# Approximate values from a learned model for real and hypothetical materials

Formula	Symmetry	Case	Theory	Remark	Result
amorphous Te63Ge18Se10Sb9	-	-	ML-r2SCAN with HSE06's shift	a learned potential made the glass; this method failed a lab check	estimated E_Tauc 0.66 eV
Hf12Tl4Se21S3	P42/mcm	-	ML-DFT (r2SCAN)	-	room-temperature resistivity 128 μΩ·cm
BaO(110)–CuPd(110) interface	-	-	ML-r2SCAN+rVV10 with HSE06 band edges	-	ΦBn 1.25 eV
BaBO2(OH)	P21/c	at 300 K	ML-DFT (r2SCAN)	-	lattice thermal conductivity without isotope scattering 1.76 W/(m·K)
Ni7MoO16	P-1	-	ML-r2SCAN+U+rVV10	-	incompressibility 94 GPa
AlZn5GaCuRh3	I4mm	-	ML-DFT (r2SCAN)	-	unscreened plasma frequency 4.91 eV
NaCuZrS3	Cmcm	Al at the Zr position	ML-r2SCAN with HSE06 band edges	further charges may be stable	(0/1-) acceptor level above the valence band 0.07 eV
RbSbS2	P-1	-	ML-r2SCAN+rVV10	-	formation energy -0.87 eV/atom